| crystal | symmetry | functional | max. shear d coefficient [pC/N] |
|---|---|---|---|
| Ga7Te10 | R32, no. 155 | ML-r2SCAN+rVV10 and r2SCAN | 2.48 |